compound; space group; system; functional; remark; result
BeZrN2; #8; Zr-on-Be antisite defect (Zr_Be), at the allowed chemical potentials that minimize its formation energy; ML-r2SCAN with HSE06 band edges; further charges may be stable; defect formation energy E^f for a mid-gap Fermi level 0.00 eV
Tl3NbO4; #31; N dopant on an O site (N_O); an ML model of the study of a defect (r2SCAN, against HSE06's band edges); further charges may be stable; ΔE_f of the defect at midgap under optimal growth conditions for its formation 2.99 eV
RbAuSe2; #127; Au vacancy (V_Au), at the allowed chemical potentials that minimize its formation energy; ML-r2SCAN with HSE06 band edges; further charges may be stable; defect formation energy E^f for a mid-gap Fermi level 1.28 eV
CsHfS2F; #11; Ga dopant on a S site (Ga_S), at the allowed chemical potentials that minimize its formation energy; ML-r2SCAN with HSE06 band edges; further charges may be stable; defect formation energy E^f for a mid-gap Fermi level 2.05 eV
Pr17Dy6LuO36; #1; O interstitial (O_i), at the allowed chemical potentials that minimize its formation energy; ML-r2SCAN with HSE06 band edges; further charges may be stable; defect formation energy E^f for a mid-gap Fermi level -0.04 eV
LiZn2BS4; #31; Al dopant on a Zn site (Al_Zn); an ML model of the study of a defect (r2SCAN, against HSE06's band edges, with one trapped carrier's self-interaction removed); further charges may be stable; ΔE_f of the defect at midgap under optimal growth conditions for its formation 0.50 eV
Li2BeS2; Ibam; O on S's site, in the growth that favours it most; ML-r2SCAN+rVV10 with HSE06 band edges; further charges may be stable; defect formation energy E^f for a mid-gap Fermi level 1.45 eV
orthorhombic BaGe2; -; Co dopant on a Ge site (Co_Ge), at the allowed chemical potentials that minimize its formation energy; ML-r2SCAN with HSE06 band edges; further charges may be stable; defect formation energy E^f for a mid-gap Fermi level 1.63 eV
NaPa2UO8; F222; Ta on U's site, in the growth that favours it most; ML-r2SCAN with HSE06 band edges; further charges may be stable; defect formation energy E^f for a mid-gap Fermi level 0.70 eV
Y2In3N5; #10; N interstitial (N_i), at the allowed chemical potentials that minimize its formation energy; ML-r2SCAN+rVV10 with HSE06 band edges; further charges may be stable; defect formation energy E^f for a mid-gap Fermi level 2.75 eV
BaCa2MgSi2O8; #147; Dy dopant on a Ca site (Dy_Ca), at the allowed chemical potentials that minimize its formation energy; ML-r2SCAN with HSE06 band edges; further charges may be stable; defect formation energy E^f for a mid-gap Fermi level -0.55 eV
Pb2Sb2O7; P3121; Pb on O's site, in the growth that favours it most; ML-r2SCAN with HSE06 band edges; further charges may be stable; defect formation energy E^f for a mid-gap Fermi level 3.32 eV
BiCoC3O3; #141; Au dopant on a C site (Au_C); an ML model of the study of a defect (r2SCAN+rVV10, against HSE06's band edges); further charges may be stable; ΔE_f of the defect at midgap under optimal growth conditions for its formation 2.70 eV
BaAu2F8; #14; O dopant on a F site (O_F), at the allowed chemical potentials that minimize its formation energy; ML-r2SCAN with HSE06 band edges; further charges may be stable; defect formation energy E^f for a mid-gap Fermi level 2.06 eV
Mg2TeSe; Cm; Br on Se's site, in the growth that favours it most; ML-r2SCAN+rVV10 with HSE06 band edges; further charges may be stable; defect formation energy E^f for a mid-gap Fermi level -0.02 eV
Ag2In2Se3S; #5; Li in an interstitial position (Li_i); an ML model of the study of a defect (r2SCAN+rVV10, against HSE06's band edges); further charges may be stable; ΔE_f of the defect at midgap under optimal growth conditions for its formation 0.60 eV
BaPt2P3; P21/c; O on P's site, in the growth that favours it most; ML-r2SCAN with HSE06 band edges; further charges may be stable; defect formation energy E^f for a mid-gap Fermi level 2.34 eV
Ga2HfO5; C2/c; Hf vacancy; an ML model of the study of a defect (r2SCAN, against HSE06's band edges, with one trapped carrier's self-interaction removed); further charges may be stable; ΔE_f of the defect at midgap under optimal growth conditions for its formation 4.60 eV
Mg2SnSe2I2; #166; Co in an interstitial position (Co_i); an ML model of the study of a defect (r2SCAN+rVV10, against HSE06's band edges); further charges may be stable; ΔE_f of the defect at midgap under optimal growth conditions for its formation 1.79 eV
Pb3SnS4; #123; S vacancy (V_S), at the allowed chemical potentials that minimize its formation energy; ML-r2SCAN+rVV10 with HSE06 band edges; further charges may be stable; defect formation energy E^f for a mid-gap Fermi level 1.00 eV
Zn2MoO5; C2; interstitial H, in the growth that favours it most; ML-r2SCAN with HSE06 band edges; further charges may be stable; defect formation energy E^f for a mid-gap Fermi level -0.19 eV
GaPaS4; #13; Ga interstitial (Ga_i), at the allowed chemical potentials that minimize its formation energy; ML-r2SCAN with HSE06 band edges; further charges may be stable; defect formation energy E^f for a mid-gap Fermi level 0.43 eV
HfPtGe; #216; H in an interstitial position (H_i); an ML model of the study of a defect (r2SCAN+rVV10, against HSE06's band edges); further charges may be stable; ΔE_f of the defect at midgap under optimal growth conditions for its formation 1.83 eV
LTA-type zeolite SiO2; -; P dopant on a Si site (P_Si); an ML model of the study of a defect (r2SCAN, against HSE06's band edges); further charges may be stable; ΔE_f of the defect at midgap under optimal growth conditions for its formation 0.70 eV